{"compound": "C6H14Cl6Li2Pt", "space_group": "R-3m", "method": "ML-r2SCAN+rVV10", "ab-plane effective electron mass [m₀]": 4.6}
{"compound": "LiSbTeO6", "space_group": "R3", "method": "ML-DFT-r2SCAN", "ab-plane effective electron mass [m₀]": 0.38}
{"compound": "Y3Li3ZrSe8", "space_group": "R-3m", "method": "ML-r2SCAN+rVV10", "ab-plane effective electron mass [m₀]": 0.52}
{"compound": "BaRuF6", "space_group": "R-3", "method": "ML-DFT-r2SCAN", "ab-plane effective electron mass [m₀]": 26.3}
{"compound": "CuZn2GaSe4", "space_group": "P-42m", "method": "ML-DFT-r2SCAN", "ab-plane effective electron mass [m₀]": 0.115}
{"compound": "Ag15Nb2V3S20", "space_group": "P-42m", "method": "ML-r2SCAN+rVV10", "ab-plane effective electron mass [m₀]": 6.8}
{"compound": "Na2CaPbCl6", "space_group": "R3", "method": "ML-DFT-r2SCAN", "ab-plane effective electron mass [m₀]": 1.48}
{"compound": "BaAgAs", "space_group": "P63mc", "method": "ML-DFT-r2SCAN", "ab-plane effective electron mass [m₀]": 0.166}
{"compound": "RaCd2Sn2O7", "space_group": "I4/mmm", "method": "ML-DFT-r2SCAN", "ab-plane effective electron mass [m₀]": 0.194}
{"compound": "CuB4AlTe8", "space_group": "P-42m", "method": "ML-r2SCAN+rVV10", "ab-plane effective electron mass [m₀]": 0.36}
{"compound": "CaMn3Cl8", "space_group": "R-3m", "method": "ML-r2SCAN+U", "ab-plane effective electron mass [m₀]": 1.53}
{"compound": "LaCeH2S2", "space_group": "P-6m2", "method": "ML-DFT-r2SCAN", "ab-plane effective electron mass [m₀]": 0.91}
{"compound": "AgYO2", "space_group": "R-3m", "method": "ML-DFT-r2SCAN", "ab-plane effective electron mass [m₀]": 0.70}
{"compound": "CsFrBr2", "space_group": "P4/mmm", "method": "ML-r2SCAN+rVV10", "ab-plane effective electron mass [m₀]": 0.35}
{"compound": "NaC3O3N3H3Cl", "space_group": "R3m", "method": "ML-r2SCAN+rVV10", "ab-plane effective electron mass [m₀]": 3.5}
{"compound": "Ca3GdIrO6", "space_group": "R-3c", "method": "ML-DFT-r2SCAN", "ab-plane effective electron mass [m₀]": 5.1}